Output of a DFT surrogate (not calculations):

With ML-r2SCAN meta-GGA, we obtain for ScRhSe3 (space group Pnma) an optical permittivity ε_opt of 14.2.